Estimated by a model fitted to DFT

Calculations on lanthanum interstitial migration in β-Si3N4 in P63/m (q = +1) with ML-predicted DFT (r2SCAN) yield a migration barrier of 0.35 eV.